Estimates, from a fitted model

For each compound: ML-estimated high-frequency dielectric constant; ML-estimated volume per atom [Å³ per atom]; ML-estimated Debye temperature θ_D [kelvin]; ML-estimated ε_0
SrZr4Cu3O12 = 5.0 11.52 549 42
B0.05Ga0.95N (P63mc, #186) = 5.1 11.19 640 10
CsAlS2 (C2/c, #15) = 3.52 30.0 181 7.3
Ta2WO8 = 4.81 13.70 388 56
Sr2Cd4SiTe3Se5 = 6.7 28.7 181 12
Sn0.64Y0.0195In0.1105Ga0.23O = 6.0 16.67 302 18
EuY2O4 (Pnma) = 4.07 14.74 420 17
Sr2Fe12Ni2O22 = 5.4 10.95 521 17
Ca2MgSb2 (Ibam, #72) = 9.0 29.7 261 16
Ni0.87La0.15O2 = 8.7 10.53 478 13
Ca0.1Fe0.9O = 5.9 10.50 480 20
CsCoS2 = 5.00 27.1 204 9
Na2CdSi = 14.6 25.0 254 19
Ca3GaCl9 = 2.77 26.9 222 6.5
SrMn3GaCoO7 = 4.15 12.18 407 13
BaPr2CoS1.5Te3.5 = 8.9 28.7 202 20